At the ML-DFT-r2SCAN level, La4InRuCu2 (R-3m) shows a lowest plasmon of 11.3 eV. According to ML-DFT-r2SCAN, trigonal Y5MnSe4 (P-31m) has a lowest plasmon of 15.7 eV. At the ML-DFT-r2SCAN level, monoclinic Gd6Ga2FeAg3Ru2N (C2/m) shows a lowest plasmon of 12.9 eV. According to ML-r2SCAN+rVV10, monoclinic Ba5GeAs (C2) has a lowest plasmon of 8.2 eV.